Estimates, from a fitted model

ML-estimated microhardness [GPa]
LiDySn | 3.13
Hf<sub>3</sub>GeC<sub>2</sub> | 4.68
NiHO<sub>2</sub> (space group P2<sub>1</sub>/c, #14) | 7.5
NbAl<sub>2</sub>Sn | 4.17
ordered Y₃In₀.₅Al₃.₅DySi₂ | 5.6
Pd<sub>0.9</sub>Y<sub>0.1</sub> | 1.99
Ta<sub>0.52</sub>W<sub>0.48</sub>C | 16.5
LuFeGe | 6.2
Pt<sub>0.76</sub>Rh<sub>0.24</sub> | 0.79
In<sub>12</sub>S | 0.58
CuAgO | 1.49
Os<sub>0.72</sub>Pt<sub>0.28</sub> | 4.50
VIn | 3.25
Cr2AlSe | 4.03
Ni<sub>2</sub>B<sub>2</sub>W | 16.5
NdB<sub>2</sub> (space group P6/mmm, #191) | 11.5
Fe<sub>2</sub>O | 5.5
Al<sub>2</sub>Si<sub>0.4</sub>Ge<sub>0.6</sub>O<sub>4</sub>F<sub>2</sub> | 12.7
Nb<sub>0.99</sub>Fe<sub>0.02</sub>Pd<sub>0.06</sub>S<sub>2</sub> | 4.69
In<sub>1.93</sub>Ni<sub>0.07</sub>O<sub>3</sub> (space group Ia-3, #206) | 9.1
ordered Ba<sub>0.5</sub>Ca<sub>1.5</sub>Ge | 2.12
Co<sub>1.46</sub>Cr<sub>0.54</sub>FeGe | 6.3
Gd<sub>2.98</sub>Nd<sub>0.02</sub>Sc<sub>1.994</sub>Cr<sub>0.006</sub>Ga<sub>3</sub>O<sub>12</sub> | 11.7
Al<sub>3</sub>FePdF | 7.8
Na<sub>3</sub>SnSb<sub>3</sub>O<sub>10</sub> | 3.45
MoMn<sub>2</sub> | 8.9
GdMn<sub>2</sub>Ru<sub>2</sub> | 5.1
Mn<sub>2</sub>AuIr<sub>2</sub> | 4.20
MoC | 23.0
Al<sub>3</sub>Ru | 6.8
Hf0.6Nb0.4O2 | 11.3
Sr2Li3 | 0.375